At the ML-r2SCAN+rVV10 level, a Co (0001) coating on rock salt-structured VC (001) (remark: this method failed a lab check) shows a work of separation of 3.18 J/m².
According to ML-r2SCAN, Rh2IrZn (P4/mmm) has a predicted band gap of 0.00 eV.
At the ML-r2SCAN+rVV10 with HSE06 band edges level, a W (110) coating on In2O3 (110) (bixbyite type) shows an electron barrier of -0.57 eV.
According to ML-r2SCAN, amorphous B43Mo41Ga16 (remark: a learned potential made the glass; the modulus is about 15% above a fully relaxed glass's) has a Young's modulus of 221 GPa.
At the ML-r2SCAN+rVV10 with HSE06 band edges level, ML PdSe2 contacted by Cu (111) (remark: this method failed a lab check) shows an electron barrier of 0.91 eV.
At the ML-r2SCAN level, YSc7In24S48 (R3) shows an energy of formation of -1.10 eV/atom.
According to ML-r2SCAN+rVV10, amorphous Sn–In–Mg–O (19.2 at.% Sn, 14.4 at.% In, 3.3 at.% Mg and 63.2 at.% O) (remark: a learned potential made the glass) has a density of 6.51 g/cm³.
At the ML-r2SCAN level, Rb2PbZnF6 (Fm-3m) shows a mean electron mass of 0.78 m_e.